ML-DFT-r2SCAN predicts that Ge3N4 (trigermanium tetranitride) [P21/m, No. 11] (at a temperature of 300 K) has a k_L (no isotope scattering) of 46 W m⁻¹ K⁻¹. ML-r2SCAN+U+rVV10 predicts that a single Li ↔ Fe site swap in α-lithium pentaferrite (charge: 0) has an antisite pair formation energy (nearby sites) of 0.82 eV. ML-DFT-r2SCAN predicts that Ca2PtCu2 [Immm] has an E_f of -0.46 eV atom⁻¹. ML-DFT-r2SCAN predicts that Mg2Si3O8 [P4/mmm, No. 123] has an electron effective mass m* of 0.47 m_0.